Surrogate-model predictions

Within ML-predicted r²SCAN+rVV10, a film of MnPt (110) (P4/mmm) on MoSi2 (001) (I4/mmm) is found to have a work of separation of 3.4 J/m².

a film of AuSn (10-11) (P6_3/mmc) on BaMg2Bi2 (0001) (P-3m1) was studied in ML-predicted r²SCAN+rVV10 (remark: this method failed a lab check: work of separation), where its work of separation equals 1.1 J/m².

Within ML-predicted r²SCAN+rVV10, Fm-3m KCl(110) on F-43m CdTe(100) is found to have a work of separation of 0.4 J/m².

a film of FeRh (110) (Pm-3m) on Ni3P (110) (I-4) was studied in ML-predicted r²SCAN+rVV10, where its work of separation equals 3.5 J/m².

Within ML-predicted r²SCAN+rVV10, a film of NbN (100) (Fm-3m) on KO (010) (Cmce) (remark: this method failed a lab check: work of separation) is found to have a work of separation of 0.4 J/m².

Within ML-predicted r²SCAN+rVV10, a film of PdGa (111) (P2_13) on Nd2O2S (0001) (P-3m1) (remark: this method failed a lab check: work of separation) is found to have a work of separation of 1.3 J/m².

Within ML-predicted r²SCAN+rVV10, a film of Nb2C (011) (Pnma) on Ti3SiC2 (0001) (P6_3/mmc) is found to have a work of separation of 3.5 J/m².

Within ML-predicted r²SCAN+rVV10, a film of InAs (110) (F-43m) on InP (100) (F-43m) is found to have a work of separation of 0.9 J/m².

Within ML-predicted r²SCAN+rVV10, a film of FeP2 (010) (Pnnm) on NaBiO3 (0001) (R-3) is found to have a work of separation of 0.3 J/m².

a film of Ti3AlC2 (0001) (P6_3/mmc) on Bi (01-15) (R-3m) was studied in ML-predicted r²SCAN+rVV10, where its work of separation equals 2.3 J/m².

Within ML-predicted r²SCAN+rVV10, a film of MoP (10-10) (P-6m2) on HfSe3 (001) (P2_1/m) (remark: this method failed a lab check: work of separation) is found to have a work of separation of 0.5 J/m².

a film of Pt2B (0001) (P6_3/mmc) on ZnSb (100) (Pbca) was studied in ML-predicted r²SCAN+rVV10 (remark: this method failed a lab check: work of separation), where its work of separation equals 2.3 J/m².

a film of WO3 (001) (P4/nmm) on CaO2 (001) (I4/mmm) was studied in ML-predicted r²SCAN+rVV10, where its work of separation equals 0.3 J/m².

Within ML-predicted r²SCAN+rVV10, a film of TiSe (10-10) (P6_3/mmc) on SrMg2As2 (10-11) (P-3m1) (remark: this method failed a lab check: work of separation) is found to have a work of separation of 0.4 J/m².

a film of Sr2B2O5 (100) (P2_1/c) on ZnCN2 (110) (I-42d) was studied in ML-predicted r²SCAN+rVV10, where its work of separation equals 1 J/m².

the CuPd (110)–LiCl (001) (rock salt structure) interface was studied in ML-predicted r²SCAN+rVV10 (remark: this method failed a lab check: a work of adhesion's change between two substrates), where its work of separation equals 0.6 J/m².

Within ML-predicted r²SCAN+rVV10, P4/mcc TaTe4(100) on Fm-3m HfC(100) is found to have a work of separation of 0.8 J/m².

Within ML-predicted r²SCAN+rVV10, a film of K2Se3 (110) (Cmc2_1) on Cu2MgSiSe4 (010) (Pmn2_1) is found to have a work of separation of 0.4 J/m².

Within ML-predicted r²SCAN+rVV10, a film of TiB (001) (Pnma) on FeAs2 (101) (Pnnm) (remark: this method failed a lab check: work of separation) is found to have a work of separation of 3.7 J/m².

a film of PtGe (001) (Pnma) on CuAu (001) (P4/mmm) was studied in ML-predicted r²SCAN+rVV10, where its work of separation equals 2.9 J/m².

Within ML-predicted r²SCAN+rVV10, the NiAl (110)–ZnTiO3 (0001) (ilmenite structure) interface (remark: this method failed a lab check: a work of adhesion's change between two substrates) is found to have a work of separation of 1.2 J/m².

Within ML-predicted r²SCAN+rVV10, the Hf (0001)–Re-terminated ReB2 (0001) (rhenium diboride structure) interface (remark: this method has passed no lab check, and failed one on pairs that react) is found to have a work of separation of 5.1 J/m².

a film of NbAu2 (10-10) (P6/mmm) on MnIr (110) (P4/mmm) was studied in ML-predicted r²SCAN+rVV10, where its work of separation equals 4.6 J/m².

Within ML-predicted r²SCAN+rVV10, a film of CoSi2 (110) (Fm-3m) on NiMnSb (111) (F-43m) is found to have a work of separation of 3.2 J/m².